{"formula": "amorphous Sn43Zn27Sb19Al11 oxide", "xc": "ML-r²SCAN", "remark": "a learned potential made the glass", "DC dielectric constant": 13.9}
{"formula": "amorphous P21Se79", "xc": "ML-r²SCAN", "remark": "a learned potential made the glass", "DC dielectric constant": 9.8}
{"formula": "amorphous Si86B14 oxide", "xc": "ML-r²SCAN", "remark": "a learned potential made the glass", "DC dielectric constant": 3.68}
{"formula": "Si₀.₇₅P₀.₂₅O₀.₃₇N₁.₁₇ glass", "xc": "ML-r²SCAN", "remark": "a learned potential made the glass", "DC dielectric constant": 7.6}
{"formula": "B₅₃Si₂₇H₂₀ glass (ρ = 2.411 g/cm³)", "xc": "ML-r²SCAN", "remark": "a learned potential made the glass", "DC dielectric constant": 17.7}
{"formula": "amorphous B82Li18 oxide", "xc": "ML-r²SCAN", "remark": "a learned potential made the glass", "DC dielectric constant": 4.54}
{"formula": "amorphous Al55Hf33W12 oxide", "xc": "ML-r²SCAN", "remark": "a learned potential made the glass", "DC dielectric constant": 12.3}
{"formula": "amorphous W72Si23B5 oxide", "xc": "ML-r²SCAN", "remark": "a learned potential made the glass", "DC dielectric constant": 8.6}
{"formula": "amorphous La31Y30Co23Hf16 oxide", "xc": "ML-r²SCAN", "remark": "a learned potential made the glass", "DC dielectric constant": 20.6}
{"formula": "amorphous Si74P11K10B5 oxide", "xc": "ML-r²SCAN", "remark": "a learned potential made the glass", "DC dielectric constant": 4.45}
{"formula": "(La₂O₃)₀.₃₈₅(ZrO₂)₀.₄₆₂(B₂O₃)₀.₁₅₄ glass", "xc": "ML-r²SCAN", "remark": "a learned potential made the glass", "DC dielectric constant": 21.4}
{"formula": "GeO₂–SiO₂ glass (89 mol% GeO₂, 11 mol% SiO₂)", "xc": "ML-r²SCAN", "remark": "a learned potential made the glass", "DC dielectric constant": 5.37}
{"formula": "amorphous Se74Zn15In11 oxide", "xc": "ML-r²SCAN", "remark": "a learned potential made the glass", "DC dielectric constant": 9.6}
{"formula": "(SnO₂)₀.₄₉₅(ZnO)₀.₃₀₅(MgO)₀.₁₄₇(In₂O₃)₀.₀₅₃ glass", "xc": "ML-r²SCAN", "remark": "a learned potential made the glass", "DC dielectric constant": 14.3}
{"formula": "amorphous La97Cu3 oxide", "xc": "ML-r²SCAN", "remark": "a learned potential made the glass", "DC dielectric constant": 26.6}
{"formula": "(SnO₂)₀.₇₁₁(In₂O₃)₀.₁₁₁(GeO₂)₀.₁₇₈ glass", "xc": "ML-r²SCAN", "remark": "a learned potential made the glass", "DC dielectric constant": 14.1}